Calculated results with some random noise added

## AlAs in F-43m, Cu migration by the interstitial mechanism, zinc-blende, charge +1
approximate r2SCAN results
barrier to long-range migration in three dimensions: 0.34 eV

## beta-Ga2O3 in C2/m, Cl on O's site next to N on O's site
approximate HSE06 results
binding energy of the complex for Cl_O (q = +1) + N_O (q = 0) ⇌ (Cl_O-N_O) (q = +1) (positive means attraction): 0.14 eV

## fluorite CaF2, fluorine divacancy (V_F–V_F)
approximate HSE06 results
(2+/+) double donor level below the conduction band: 2.52 eV

## bixbyite In2O3 in Ia-3, N on O's site next to Zr on In's site
approximate HSE06 results
remark: N_O–Zr_In(+5) may not be converged
binding energy of the complex for N_O (q = +4) + Zr_In (q = +1) ⇌ (N_O-Zr_In) (q = +5) (positive means attraction): -1.37 eV

## monoclinic HfO2, S–Cu complex (S_O–Cu_i)
approximate HSE06 results
remark: the host may rearrange around S_O–Cu_i(+8); S_O–Cu_i(+8) may not be converged; the host may rearrange around S_O(+6); S_O(+6) may not be converged; a level of S_O–Cu_i may be missing
binding energy of the complex for S_O (q = +6) + Cu_i (q = +2) ⇌ (S_O-Cu_i) (q = +8) (positive means attraction): -2.63 eV

## low quartz (SiO2), Ge–Mg complex (Ge_Si–Mg_Si)
approximate HSE06 results
remark: the host may rearrange around Mg_Si(0)
binding energy of the complex for neutral defects (positive means attraction): -0.28 eV

## AlN in P63mc, Sn migration by the vacancy mechanism, wurtzite, on Al's site, paired with a vacancy of Al, charge -2
approximate r2SCAN results
E_mig within the (0 0 1) plane: 2.8 eV

## diamond (C), Al–Be complex (Al_C–Be_C)
approximate HSE06 results
(0/-) acceptor level above the valence band: 1.07 eV

## antiferrodistortive TiSrO3, Fe–vacancy complex (Fe_Ti–V_O)
approximate HSE06 results
remark: sensitive to the host's soft mode; the perfect host can distort, which the reference lacks
(+/0) donor level below the conduction band: 0.66 eV

## sapphire (Al2O3), Ga–N complex (Ga_Al–N_O)
approximate HSE06 results
(3+/2+) triple donor level above the valence band: 1.42 eV

## hexagonal La2O3, Al–O complex (Al_La–O_i)
approximate HSE06 results
remark: the host may rearrange around Al_La–O_i(+2)
(2+/+) double donor level above the valence band: 1.23 eV

## SiC in P63mc, Cr migration by the interstitial mechanism, 4H, charge +1, unpaired electrons: 1
approximate r2SCAN results
remark: If the spin changes on the way, to 3 unpaired electrons, the barrier in r2SCAN could be as low as 3.01 eV; If the spin changes on the way, to 3 unpaired electrons, the barrier in HSE06 could be as low as 3.01 eV; If the spin changes on the way, to 5 unpaired electrons, the barrier in r2SCAN in the smaller cell could be as low as 3.12 eV
E_mig within the (0 0 1) plane: 3.15 eV

## diamond cubic Si in No. 227, In–Se complex (In_Si–Se_Si)
approximate HSE06 results
binding energy of the complex for In_Si (q = -1) + Se_Si (q = +2) ⇌ (In_Si-Se_Si) (q = +1) (positive means attraction): 1.64 eV

## SiGe in No. 216, Co hopping between interstitial positions, ordered zinc-blende, charge state +1, unpaired electrons: 2
approximate HSE06 results
barrier to long-range migration in three dimensions: 1.12 eV

## wurtzite GaN in No. 186, Cd–Ge complex (Cd_Ga–Ge_Ga)
approximate HSE06 results
binding energy of the complex for Cd_Ga (q = -1) + Ge_Ga (q = +1) ⇌ (Cd_Ga-Ge_Ga) (q = 0) (positive means attraction): 0.98 eV

## rutile GeO2 in No. 136, As–N complex (As_Ge–N_O)
approximate HSE06 results
remark: As_Ge–N_O(+6) may not be converged; the host may rearrange around As_Ge–N_O(+6); N_O(+5) can rearrange into a lower defect; N_O(+5) may not be converged; the host may rearrange around N_O(+5)
binding energy of the complex for As_Ge (q = +1) + N_O (q = +5) ⇌ (As_Ge-N_O) (q = +6) (positive means attraction): -0.63 eV

## hexagonal BN, Al–N complex (Al_B–N_B)
approximate HSE06 results
(+/0) donor level below the conduction band: 2.54 eV

## HfZrO4 in Pc, La on Hf's site next to Ti on Hf's site, an ordered alloy
approximate HSE06 results
remark: the host may rearrange around La_Hf–Ti_Hf(+1); the host may rearrange around La_Hf–Ti_Hf(+2)
(2+/+) double donor level above the valence band: -0.01 eV

## Sc2O3 in No. 206, K hopping between interstitial positions, bixbyite, charge state +1
approximate r2SCAN results
barrier to long-range migration in three dimensions: 2.12 eV

## YF3 in No. 62, Sn hopping between interstitial positions, orthorhombic, charge state 0
approximate r2SCAN results
migration barrier along [0 1 0]: 0.71 eV

## SnO2 in No. 136, Zr hopping between interstitial positions, rutile, charge state +4
approximate r2SCAN results
migration barrier along [0 0 1]: 1.31 eV

## rhombohedral AlLaO3, F–vacancy complex (F_O–V_La)
approximate HSE06 results
(-/2-) double acceptor level above the valence band: 0.48 eV

## NiSi in No. 62, V_Ni-mediated Ga_Ni diffusion, orthorhombic
approximate r2SCAN results
migration barrier along [0 1 0]: 2.1 eV

## baddeleyite (ZrO2), Al–Sr complex (Al_Zr–Sr_Zr)
approximate HSE06 results
remark: the host may rearrange around Al_Zr–Sr_Zr(-1); the host may rearrange around Sr_Zr(0)
binding energy of the complex for Al_Zr (q = -1) + Sr_Zr (q = 0) ⇌ (Al_Zr-Sr_Zr) (q = -1) (positive means attraction): 1.2 eV

## β-Si3N4, Hf–Hf complex (Hf_Si–Hf_Si)
approximate HSE06 results
binding energy of the complex for p-type limit, EF = Ev (positive means attraction): 0.02 eV

## MgO in Fm-3m, Be migration by the vacancy mechanism, rock-salt, on Mg's site, paired with a vacancy of Mg, charge -2
approximate r2SCAN results
barrier to long-range migration in three dimensions: 2.08 eV

## Y2O3 in No. 206, P hopping between interstitial positions, bixbyite, charge state -1
approximate r2SCAN results
barrier to long-range migration in three dimensions: 1.11 eV

## MoS2 in P63/mmc, N migration by the interstitial mechanism, bulk 2H, charge 0, unpaired electrons: 1
approximate r2SCAN results
E_mig within the (0 0 1) plane: 2.53 eV

## wurtzite ZnO in No. 186, Na–Li complex (Na_Zn–Li_i)
approximate HSE06 results
remark: a level of Na_Zn may be missing
binding energy of the complex for neutral defects (positive means attraction): 3.34 eV

## zinc-blende InP in F-43m, Be on In's site next to Cd on In's site
approximate HSE06 results
remark: the host may rearrange around Be_In–Cd_In(0)
(0/2-) transition level above the valence band: 0.77 eV

## ZnS in F-43m, Sn migration by the interstitial mechanism, zinc-blende, charge 0
approximate r2SCAN results
remark: The lowest form's or the saddle's largest moves, in the smaller cell and then in HSE06, add up to over 0.8 Å, so HSE06's value is less sure
barrier to long-range migration in three dimensions: 0.3 eV

## zinc-blende GaAs in F-43m, Sn on Ga's site next to Zn on Ga's site
approximate HSE06 results
binding energy of the complex for neutral defects (positive means attraction): 1.78 eV